formula, symmetry, method, estimated VBM–CBM gap [eV]
Ca₃Ge₄Li₈O₁₅, #8, ML-DFT-HSE06, 5.52
GeBN2Cl, P1, ML-DFT-HSE06, 4.75
Br₂InSc₃, #12, ML-DFT-HSE06, 0.00
O₆SnSr₄, #167, an ML model of an optimally tuned hybrid with spin-orbit coupling, 5.61
Ag₂Ca₃Cl₈, #12, ML-DFT-HSE06, 5.00
Zr3V2Co12Bi5O8, R-3m, ML-GW (G0W0 from r2SCAN), 0.13
Se₂TlY₃, #71, ML-DFT-HSE06, 0.00
Cu₃O₄Ti, #14, ML-DFT-HSE06, 2.06